HfZrAl4Ga2Sn8 (R-3m) was studied in ML-r²SCAN, where its plasma frequency equals 4.87 eV. β-Al0.75In0.5Ga0.75O3/β-Al1.5In0.25Ga0.25O3 on β-Ga2O3(010) was studied in an ML model of a dielectric-dependent hybrid + spin-orbit coupling (remark: this method failed a lab check), where its electron barrier from the first layer into the second equals 1.03 eV. Within ML-r²SCAN, Ta$_3$Ru$_8$Sn$_5$ (R$\bar{3}$m, #166) is found to have a bulk modulus of 224 GPa. antifluorite Li$_2$O was studied in ML-r²SCAN, where its static permittivity equals 7.2. Within ML-r²SCAN, a dilute Si impurity in face-centered cubic Ag is found to have a heat of solution from its element of 0.88 eV. Within ML-HSE06 + spin-orbit coupling, the In$_{0.375}$Al$_{0.625}$As/In$_{0.6875}$Al$_{0.3125}$As$_{0.75}$Sb$_{0.25}$ heterojunction grown on InP(001) (remark: this method failed a lab check) is found to have an electron barrier from the first layer into the second of -0.37 eV. Within ML-HSE06 + spin-orbit coupling, the In$_{0.0625}$Al$_{0.9375}$Sb/GaSb heterojunction grown on InAs$_{0.5625}$Sb$_{0.4375}$(001) (remark: this method failed a lab check) is found to have a hole barrier from the first layer into the second of -0.49 eV. Within ML-r²SCAN, a dilute Zn solute in Cu (Fm-3m) is found to have a heat of solution from its element of -0.26 eV.